Predictions of a model fitted to DFT for possibly hypothetical materials (not calculations)

Formula & Symmetry & Method & Bulk modulus [GPa] \\
\hline
K2NaMoO3F3 & R3 & ML-r²SCAN+rVV10 & 46.2 \\
Ti4ZnAlN2 & P-6m2 & ML-r2SCAN & 160 \\
Mn30CrWO38 & P3m1 & ML-r²SCAN+U+rVV10 & 146 \\
Pr9Pa2Si9W4C3 & R3m & ML-r²SCAN+rVV10 & 104 \\
Y24Mn6Ni6AgPt & Im-3 & ML-r2SCAN & 55 \\
tetragonal WNiCu2 & P4/mmm, #123 & ML-r2SCAN & 218 \\
orthorhombic Mn8FeRe3Si3Rh2 & Immm, #71 & ML-r2SCAN & 170 \\
orthorhombic Cu3SeCl2 & Imm2, #44 & ML-r²SCAN+D4 & 57 \\